Learned estimates of DFT results for real and hypothetical materials (not calculations):

At the ML-r²SCAN+U level, a (0 0 1)-oriented surface of As2BaCuO8 (C2/m, #12) (from the bulk band edges) shows a valence band maximum below the vacuum level of 4.55 eV.
According to ML-r2SCAN meta-GGA, As2In2ORb2 (C2/m, #12) has an ε∞ (r2SCAN) of 6.56.
According to ML-r2SCAN meta-GGA, Fe3Ni on amorphous HfO2 with 7 O/nm² between them (remark: a learned potential made the glass) has a work of separation W_sep without relaxation of 2.72 J/m2.
At the ML-r²SCAN, quasi-harmonic to first order level, magnesium metaphosphate (MgP2O6) (Pbcn, #60) shows an average linear CTE at room temperature (r2SCAN) of 7.5 ppm/°C.
At the ML-r²SCAN+rVV10 with HSE06 band edges level, Au(001) on Nb2O5(100) (B-type pentoxide structure) shows an n-type Schottky barrier height of 0.42 eV.
According to ML-r²SCAN+rVV10 on a learned potential's paths, interstitial hafnium diffusion in HfO3Zn (P21, #4) (ion charge: 2, path: the easiest) has an Em of 1.63 eV.
According to ML-r2SCAN meta-GGA, a (21-30)-oriented surface of FePdZr (P-62m, #189) has a surface energy γ of 1.95 J/m2.
At the ML-r2SCAN meta-GGA level, AsCePd5 (P4/mmm, #123) shows a B0 of 137 GPa.
At the ML-r2SCAN meta-GGA level, a largely disordered Hf3Ba gate on a-ZrO2 (remark: a learned potential made the glass; this method failed a lab check) shows an effective work function of 3.47 eV.
According to ML-r²SCAN+rVV10, InTe5Y5 (C2/m, #12) has a ΔHf of -1.51 eV/atom.
At the ML-r2SCAN meta-GGA level, a (1 1 2)-oriented surface of AlMnN2 (I-42d, #122) shows a work function of 4.55 eV.
According to ML-r²SCAN+rVV10 with HSE06 band edges, P-6m2 NbN(10-10) on Pnnm RuSb2(101) (remark: this method failed a lab check) has an n-type Schottky barrier height of 0.14 eV.
According to ML-r2SCAN meta-GGA, a (0 0 1)-oriented surface of Cr2Sc (I41/amd, #141) has a work function of 3.33 eV.
At the ML-r²SCAN+rVV10 with HSE06 band edges level, La2SiO5 (10-1) [P21/c] covered by NiSi (111) [Pnma] (remark: this method failed a lab check) shows an n-type Schottky barrier height of 2.52 eV.
At the ML-r²SCAN+rVV10 level, Cd2GaNaTe4 (Ima2, #46) shows a B0 of 31.2 GPa.
At the ML-HSE06 on a learned potential's paths level, oxygen vacancy diffusion in CrO6Sc2V (Immm, #71) (ion charge: -2, path: the easiest) shows an Em of 0.85 eV.
At the ML-r2SCAN meta-GGA level, an isolated Al impurity in arsenic (As) (I4/mmm, #139) shows a ΔH_sol (elemental solute reference) of -0.37 eV.
According to ML-r2SCAN meta-GGA, a (1 1 -1)-oriented surface of AlGa2InO6 (P2/m, #10) has a valence band maximum below the vacuum level of 7.18 eV.
At the ML-r²SCAN+rVV10 level, O21Si6Sr2TeY4 (P-1, #2) shows a shear modulus of 51 GPa.
At the ML-r2SCAN meta-GGA level, NiPd3Pt3Se10 (P-3m1, #164) shows a ΔHf of -0.38 eV/atom.
At the ML-r²SCAN and r²SCAN+rVV10 level, GePdPtSe3S3 (C2/m) shows a high-frequency relative permittivity of 13.7.
According to ML-r2SCAN meta-GGA, Yb3Os4Ga13 (Pm-3n) has a predicted energy gap of 0.00 eV.
At the ML-r2SCAN meta-GGA level, a Pt3Ir gate on a-SiO2 (remark: a learned potential made the glass; this method failed a lab check) shows an effective work function of 5.12 eV.
At the ML-HSE06 hybrid DFT level, CrTiO3(OH) (Pmc21) shows a predicted energy gap of 3.42 eV.